Rough figures, taken from calculations and perturbed at random.

Checked the approximate r2SCAN+rVV10 with HSE06 band edges conduction band offset (LaAlO3 relative to Bi2Te3) for the LaAlO3(01-12) (R-3c)/Bi2Te3(0001) (R-3m) heterojunction and got about 3.92 eV.
We report the approximate DFT (r2SCAN) energy for Si-site substitution in the Si0.5Ge0.5 interior with respect to the main interfacial site for Br as an interstitial at the interface of Si0.5Ge0.5 on Si(110) (1.19×10¹⁴ per cm²) (remark: another sort of site lies lower; the alloy is an ordered stand-in) as about -0.2 eV.
Based on approximate HSE06+SOC, the valence band offset (GaAs relative to In0.3125Al0.6875As0.6875P0.3125) for the GaAs–In0.3125Al0.6875As0.6875P0.3125 heterointerface on a (001) GaAs substrate is estimated at 0.49 eV.
Approximate hybrid DFT (HSE06) puts the E(solute at interface) − E(solute in bulk In0.25Ga0.75As) for N in place of As at the interface of In0.25Ga0.75As on GaAs(001) (1.56×10¹⁴ per cm²) at about 0.02 eV.
Question: For Sc migration by the vacancy mechanism in ZnS (F-43m, zinc-blende, on Zn's site, paired with a vacancy of Zn, charge -1), what is the ΔE_m for 3D migration in approximate hybrid DFT (HSE06)? Answer: 1.6 eV.
Result for a vertical ZrSe2/Mo0.75W0.25S2 heterostructure of monolayers (remark: this method failed a lab check: barrier for holes), approximate r2SCAN+rVV10 with HSE06 band edges level, valence band offset (Mo0.75W0.25S2 relative to ZrSe2): about -0.80 eV.
Entry for Ga on Si's site next to a vacancy of Si in diamond cubic Si (Fd-3m): approximate DFT (r2SCAN) (+1/0) CTL above the VBM = 0.08 eV.
The approximate r2SCAN+rVV10 with HSE06 band edges result for the valence band offset (GaPO4 relative to BeO) of the GaPO4(0001) (P3121)/BeO(11-20) (P63mc) heterojunction is -0.94 eV.
The approximate hybrid DFT (HSE06) data give the E_m in the (0 0 1) plane for B hopping between interstitial positions in rhombohedral lanthanum aluminum oxide (+3 charge state) as about 1.86 eV.
